Estimated by a model fitted to DFT

When a K2PtCl4 (001)/Rb2TeCl6 (100) junction is calculated with ML-estimated r²SCAN+rVV10, the work of separation is 0.49 J/m².
When a Bi (01-15)/MgTe (10-10) junction is calculated with ML-estimated r²SCAN+rVV10 (remark: this method failed a lab check: work of separation), the work of separation is 0.43 J/m².
We ran ML-estimated r²SCAN+rVV10 on a PdTe2 (0001)/NbGe2 (10-11) junction and found that its work of separation is 1.55 J/m².
We ran ML-estimated r²SCAN+rVV10 on a TiSi2 (010) (Fddd)/Ti3Al (10-10) junction and found that its work of separation is 3.76 J/m².